Estimates for ideal, clean interfaces

P63/mmc NbSe2(0001) on Fm-3m LaP(100) | estimated r²SCAN+rVV10 (remark: this method failed a lab check: work of separation) | ideal work of separation (W_sep) 0.89 J m⁻²
orthorhombic SrZnO2(001) on a hexagonal perovskite Ba5Ta4O15(0001) substrate | estimated r²SCAN+rVV10 | ideal work of separation (W_sep) 0.72 J m⁻²
P63/mmc PdTe(10-11) on P-6m2 MoP(10-11) | estimated r²SCAN+rVV10 | ideal work of separation (W_sep) 2.24 J m⁻²
B2 YAg(100) on a tetragonal MoSi2(001) substrate | estimated r²SCAN+rVV10 | ideal work of separation (W_sep) 3.68 J m⁻²